Machine-learning estimates (not calculations).

Zn<sub>2</sub>AsI [No. 122] by ML-r2SCAN+rVV10 → m<sub>h</sub>* 0.64 mₑ
AlHf<sub>2</sub>Fe<sub>6</sub> [No. 12], neutral vacant Fe site (Va<sub>Fe</sub>), at the Fe-rich extreme by ML-r²SCAN → formation energy E<sub>f</sub> 1.87 eV
Ru2Si on 4H-SiC(000-1) by ML-r²SCAN → specific interfacial energy 1.46 J m-2
glassy Ge<sub>0.58</sub>Te<sub>0.34</sub>Si<sub>0.08</sub> by ML-r2SCAN+rVV10 (remark: a learned potential made the glass) → Young's modulus E 44.6 GPa